Estimated by a model fitted to DFT

{"compound": "CuAu-I ordered InGaAs2", "system": "N-Zr pair (N_As–Zr_In), long-range-ordered alloy", "method": "ML-predicted HSE06", "remark": "shallow levels aren't counted", "transition level above valence band (+1/-1) [eV]": 0.61}
{"compound": "monoclinic Ga2O3", "system": "Si-Ta pair (Si_O–Ta_Ga)", "method": "surrogate HSE06", "remark": "shallow levels aren't counted", "transition level above valence band (+7/+6) [eV]": 0.44}
{"compound": "Cu2O", "space_group": "Pn-3m", "system": "Re on Cu's site next to Sn on Cu's site", "method": "ML-HSE06", "remark": "shallow levels aren't counted", "transition level above valence band (+2/+1) [eV]": 0.71}
{"compound": "bixbyite In2O3", "space_group": "Ia-3", "system": "Si on O's site next to interstitial K", "method": "ML-predicted HSE06", "remark": "shallow levels aren't counted", "transition level above valence band (+1/0) [eV]": 2.13}